Estimates, from a fitted model

Product: Ce2TiRh6
ML-estimated transverse sound velocity: 2.2 km/s